Machine-learning estimates, not calculations

## zinc-blende SiGe, sulfur atom occupying a germanium site next to a V_Si vacancy, an ordered alloy
ML-HSE06 results
equilibrium binding energy at the conduction band's bottom: 2.59 eV

## monoclinic HfO2 (P21/c), first-neighbour pair formed by W substituting for Hf and substitutional Re on the Hf site
ML-predicted HSE06 results
association energy for Re_Hf(-1) + W_Hf(0) → Re_Hf–W_Hf(-1): 0.36 eV

## InGaZnO4 (P2/m), complex of Al occupying one Zn site and substitutional Zr on the Zn site at nearest-neighbour separation, an ordered alloy
surrogate HSE06 results
neutral complex dissociation energy: -0.53 eV

## monoclinic ZrO2, C on Zr's site next to Ta on Zr's site
surrogate HSE06 results
binding energy (attraction positive) for C_Zr(0) + Ta_Zr(+1) → C_Zr–Ta_Zr(+1): 0.43 eV

## wurtzite GaN (P63mc), extra Mn atom between lattice sites and the La_Ga substitutional defect side by side
ML-HSE06 results
pair binding energy at total charge +3: 0.34 eV

## bulk 2H-MoS2, tin on the molybdenum site next to tungsten at a molybdenum site
ML-predicted HSE06 results
association energy for Sn_Mo(-1) + W_Mo(0) → Sn_Mo–W_Mo(-1): -0.1 eV

## 4H-SiC, Be_Si-Li_i pair
estimated HSE06 results
binding energy (positive if they attract) (Be_Si(-2) + Li_i(+1) → Be_Si–Li_i(-1)): 2.1 eV

## bulk hexagonal BN, nearest-neighbor pair of a Sn atom occupying a B site and Mg in place of one B atom
ML-HSE06 results
binding energy (positive if they attract) (Fermi level at the valence band's top): 0.41 eV

## cubic diamond (C), nearest-neighbour pair of the C interstitial and K occupying one C site
estimated HSE06 results
Fermi-level-dependent binding energy at mid-gap: 4.73 eV

## silicon, Ta on Si's site next to interstitial N
ML-HSE06 results
defect-pair binding energy for Ta_Si(+1) + N_i(+1) → Ta_Si–N_i(+2): 0.38 eV

## hexagonal La2O3, Ti on La's site next to Zr on La's site
ML-HSE06 results
binding energy (positive if they attract) (between neutral defects): 0.67 eV

## HfZrO4 (Pc), La on the Zr sublattice directly beside the In_Hf substitutional defect, an ordered alloy
ML-predicted HSE06 results
binding energy of the complex formed via In_Hf(+1) + La_Zr(+1) → In_Hf–La_Zr(+2): 0.9 eV

## β-Ga2O3 (C2/m), single As atom replacing Ga and the Ca_Ga substitutional defect on neighbouring sites
estimated HSE06 results
binding energy (positive if they attract) (As_Ga(0) + Ca_Ga(-1) → As_Ga–Ca_Ga(-1)): 0.2 eV

## bixbyite In2O3, Sc atom occupying an In site beside a N atom occupying an O site
estimated HSE06 results
binding energy for N_O(-1) + Sc_In(0) → N_O–Sc_In(-1): -0.23 eV

## θ-Al2O3, Li_Al-Sn_Al complex
estimated HSE06 results
binding energy (Fermi level at the valence band's top): -0.27 eV

## 2H-WSe2 (P63/mmc), In on the W sublattice as a nearest neighbour of C at a site normally held by Se
ML-estimated HSE06 results
binding energy with pair and constituents neutral: 0.52 eV

## rock-salt MgO, substitutional Be on the Mg site and one La atom in place of a host Mg atom side by side
estimated HSE06 results
binding energy (positive if they attract) (Be_Mg(-1) + La_Mg(+1) + e⁻ → Be_Mg–La_Mg(-1)): 1.12 eV

## alpha-quartz GeO2 (P3121), nearest-neighbor pair of a Sr_Ge substitution and In on the Ge site
ML-estimated HSE06 results
binding energy (positive if they attract) (In_Ge(-1) + Sr_Ge(-2) → In_Ge–Sr_Ge(-3)): -1.32 eV

## wurtzite AlN, 1NN complex of K at an interstitial site with Sb occupying one Al site
ML-predicted HSE06 results
fixed-charge binding energy (q = -1): 1.89 eV

## low quartz (SiO2), Nb_Si substitutional defect next to the Ba_Si substitutional defect
ML-predicted HSE06 results
charge-neutral pair binding energy: 3.88 eV

## bulk 2H-WS2, substitutional Li on the W site as a nearest neighbour of Ca substituting for W
ML-predicted HSE06 results
binding energy (positive if they attract) (Ca_W(-2) + Li_W(-1) → Ca_W–Li_W(-3)): 0.38 eV

## cubic BAs (F-43m), single H interstitial with Lu on the B sublattice as its nearest neighbour
ML-predicted HSE06 results
pair binding energy at total charge +1: 0.76 eV

## zinc-blende ZnS (F-43m), nearest-neighbour configuration of the Mg_Zn substitutional defect and the Fe-on-Zn substitution
ML-predicted HSE06 results
binding energy (positive if they attract) (Fe_Zn(0) + Mg_Zn(0) → Fe_Zn–Mg_Zn(0)): 0.1 eV

## zinc-blende CdTe (F-43m), N replacing a Te atom beside Li substituting for Cd
ML-estimated HSE06 results
Fermi-level-dependent binding energy at the conduction band's bottom: -0.16 eV